Learned estimates of DFT results for real and hypothetical materials.

[ML-r2SCAN+rVV10 with HSE06 band edges] LaRh (111) (Cmcm) contact to AlGaN2 (100) (Pmc21) [wurtzite (11-20)] (remark: this method failed a lab check): barrier height ΦBp = 2.37 eV
[ML-r2SCAN+rVV10 with HSE06 band edges] TaN (11-20) (P-6m2) contact to ZrCl2 (0001) (R3m) (remark: this method failed a lab check): barrier height ΦBp = 0.64 eV
[ML-r2SCAN+rVV10 with HSE06 band edges] TiSi2 (111) (Fddd) contact to La2SiO5 (10-1) (P21/c) (remark: this method failed a lab check): barrier height ΦBp = 3.82 eV
[ML-r2SCAN+rVV10 with HSE06 band edges] P4/mmm BaNb4O6(001) on P-6m2 InSe(0001) (remark: this method failed a lab check): barrier height ΦBp = 1.27 eV
[ML-r2SCAN+rVV10 with HSE06 band edges] P63/mmc C(0001) on Pnma GeSe(100) (remark: this method failed a lab check): barrier height ΦBp = 0.51 eV
[ML-r2SCAN+rVV10 with HSE06 band edges] Cr (110) (Im-3m) contact to HgCdTe2 (100) (P-4m2) [zincblende (110)] (remark: this method failed a lab check): barrier height ΦBp = 1.06 eV
[ML-r2SCAN+rVV10 with HSE06 band edges] PrCd (100) (Pm-3m) contact to GeSe (100) (Pnma) (remark: this method failed a lab check; 4f levels left out): barrier height ΦBp = 1.01 eV
[ML-r2SCAN+rVV10 with HSE06 band edges] P63/mmc Cd(10-11) on F-43m LuNiSb(110) (remark: this method failed a lab check): barrier height ΦBp = 0.10 eV
[ML-r2SCAN+rVV10 with HSE06 band edges] YPt3 (110) (Pm-3m) contact to GeF2 (011) (P212121) (remark: this method failed a lab check): barrier height ΦBp = 2.64 eV
[ML-r2SCAN+rVV10 with HSE06 band edges] LaPb3 (110) (Pm-3m) contact to AlAs (110) (F-43m) (remark: this method failed a lab check): barrier height ΦBp = 1.12 eV
[ML-r2SCAN+rVV10 with HSE06 band edges] VNi3 (001) (I4/mmm) contact to BiTaO4 (010) (Pnna) (remark: this method failed a lab check): barrier height ΦBp = 3.15 eV
[ML-r2SCAN+rVV10 with HSE06 band edges] HfTe3 (10-1) (P21/m) contact to BaSiF6 (11-20) (R-3m) (remark: this method failed a lab check): barrier height ΦBp = 5.88 eV
[ML-r2SCAN+rVV10 with HSE06 band edges] YSe (100) (Fm-3m) contact to KAuO2 (001) (Pmmm) (remark: this method failed a lab check): barrier height ΦBp = 0.95 eV
[ML-r2SCAN+rVV10 with HSE06 band edges] Rh2P (111) (Fm-3m) contact to YF3 (101) (Pnma) (remark: this method failed a lab check): barrier height ΦBp = 6.59 eV
[ML-r2SCAN+rVV10 with HSE06 band edges] ZrTe3 (001) (P21/m) contact to CdS (110) (F-43m) (remark: this method failed a lab check): barrier height ΦBp = 1.26 eV
[ML-r2SCAN+rVV10 with HSE06 band edges] CuTe (001) (Pmmn) contact to CaMoO4 (001) (I41/a) (remark: this method failed a lab check): barrier height ΦBp = 3.48 eV
[ML-r2SCAN+rVV10 with HSE06 band edges] P-6m2 MoP(10-11) on I-42d ZnGeAs2(110) (remark: this method failed a lab check): barrier height ΦBp = 0.41 eV
[ML-r2SCAN+rVV10 with HSE06 band edges] ScGe (001) (Cmcm) contact to La2SiO5 (100) (P21/c) (remark: this method failed a lab check): barrier height ΦBp = 4.41 eV
[ML-r2SCAN+rVV10 with HSE06 band edges] P6/mmm ZrB2(0001) on Fd-3m Ge(111) (remark: this method failed a lab check): barrier height ΦBp = 0.13 eV
[ML-r2SCAN+rVV10 with HSE06 band edges] P6/mmm TaB2(0001) on I4/mmm Bi2O2Se(112) (remark: this method failed a lab check): barrier height ΦBp = 1.44 eV
[ML-r2SCAN+rVV10 with HSE06 band edges] Fe4N (110) (Pm-3m) contact to InVO4 (010) (Cmcm) (remark: this method failed a lab check): barrier height ΦBp = 3.33 eV
[ML-r2SCAN+rVV10 with HSE06 band edges] Pm-3m ZrRh3(111) on F-43m AlSb(111)B (remark: this method failed a lab check): barrier height ΦBp = 0.44 eV
[ML-r2SCAN+rVV10 with HSE06 band edges] Al (100) (Fm-3m) contact to MgPdF6 (21-3-2) (R-3) (remark: this method failed a lab check): barrier height ΦBp = 3.50 eV
[ML-r2SCAN+rVV10 with HSE06 band edges] LiPb (01-12) (R-3m) contact to Cu3VSe4 (100) (P-43m) (remark: this method failed a lab check): barrier height ΦBp = 1.17 eV
[ML-r2SCAN+rVV10 with HSE06 band edges] Im-3m Fe(110) on F-43m ZnSe(100) (remark: this method failed a lab check): barrier height ΦBp = 1.06 eV
[ML-r2SCAN+rVV10 with HSE06 band edges] Hf3Si2 (110) (P4/mbm) contact to AlN (10-10) (P63mc) (remark: this method failed a lab check): barrier height ΦBp = 3.31 eV
[ML-r2SCAN+rVV10 with HSE06 band edges] Ni3P (110) (I-4) contact to AlN (10-10) (P63mc), fit 2 (remark: this method failed a lab check): barrier height ΦBp = 2.62 eV
[ML-r2SCAN+rVV10 with HSE06 band edges] LaPd3 (100) (Pm-3m) contact to SrMg2N2 (0001) (P-3m1) (remark: this method failed a lab check): barrier height ΦBp = 1.11 eV
[ML-r2SCAN+rVV10 with HSE06 band edges] Au (111) (Fm-3m) contact to Rb2O (110) (Pn-3m) (remark: this method failed a lab check): barrier height ΦBp = 0.69 eV
[ML-r2SCAN+rVV10 with HSE06 band edges] P3112 V6C5(0001) on R-3 MgTiO3(0001) (remark: this method failed a lab check): barrier height ΦBp = 3.26 eV
[ML-r2SCAN+rVV10 with HSE06 band edges] CuAu (101) (P4/mmm) contact to SrTa4O11 (11-20) (P6322) (remark: this method failed a lab check): barrier height ΦBp = 3.34 eV
[ML-r2SCAN+rVV10 with HSE06 band edges] Cu (111) (Fm-3m) contact to BaWO4 (101) (I41/a), fit 3 (remark: this method failed a lab check): barrier height ΦBp = 3.72 eV